Machine-learning estimates, not calculations

We ran ML-HSE on the scandium-lithium pair (ScHf–LiHf) in m-HfO$_{2}$ and found that its complex binding energy for Li$_{\mathrm{Hf}}^{+}$ + Sc$_{\mathrm{Hf}}^{0}$ ⇌ (Li$_{\mathrm{Hf}}$-Sc$_{\mathrm{Hf}}$)$^{+}$ (positive if bound) is 0.77 eV.
We ran surrogate HSE on the manganese-arsenic pair (Mn$_{\mathrm{i}}$–As$_{\mathrm{Si}}$) in diamond cubic Si in Fd$\bar{3}$m, cubic (remark: shallow levels aren't counted) and found that its transition level ε(+/0) measured from the VBM is 0.86 eV.
We ran ML-predicted r²SCAN on migration of the niobium interstitial in 4H-SiC in P6$_{3}$mc, hexagonal (1+ charge state) and found that its migration barrier is 2.88 eV.
We ran ML-HSE on Ag on Ga's site next to Mo on Ga's site in β-Ga2O3 in C2/m (remark: shallow levels aren't counted) and found that its transition level ε(2+/+) measured from the VBM is 0.87 eV.